Values estimated by a neural network for known or invented materials (not first-principles results).

amorphous Pd40Si28Zr21Nb11 oxide was studied in ML-DFT (r2SCAN) (remark: a learned potential made the glass), where its static k value equals 13. Within ML-DFT (r2SCAN), amorphous Sr82Zr18 oxide (remark: a learned potential made the glass) is found to have a static k value of 15. amorphous 51.5Al₂O₃–36.4HfO₂–12.1TiO₂ (mol%) was studied in ML-DFT (r2SCAN) (remark: a learned potential made the glass), where its static k value equals 12. amorphous Mo71La29 oxide was studied in ML-DFT (r2SCAN) (remark: a learned potential made the glass), where its static k value equals 15. a-Nb₀.₄₅Al₀.₃₇Te₀.₁₈O₁.₈₉₁N₀.₁ was studied in ML-DFT (r2SCAN) (remark: a learned potential made the glass), where its static k value equals 16. a-Ti₁₂Sb₅₆Te₃₂ was studied in ML-DFT (r2SCAN) (remark: a learned potential made the glass), where its static k value equals 40. Within ML-DFT (r2SCAN), a-H₃₉B₄₂N₁₉ (2.270 g/cc) (remark: a learned potential made the glass) is found to have a static k value of 8. amorphous Co97Hf3 oxide was studied in ML-DFT (r2SCAN) (remark: a learned potential made the glass), where its static k value equals 14. a-Si₀.₇₆Hf₀.₂₄O₁.₃₁N₀.₄₆ was studied in ML-DFT (r2SCAN) (remark: a learned potential made the glass), where its static k value equals 8. a-Si₆₀N₃₁Zr₉ (2.552 g/cc) was studied in ML-DFT (r2SCAN) (remark: a learned potential made the glass), where its static k value equals 15. Within ML-DFT (r2SCAN), a-H₃₇Zn₄₅N₁₂B₆ (1.956 g/cc) (remark: a learned potential made the glass) is found to have a static k value of 12. a-Mg₅₃H₄₇ (1.983 g/cc) was studied in ML-DFT (r2SCAN) (remark: a learned potential made the glass), where its static k value equals 11.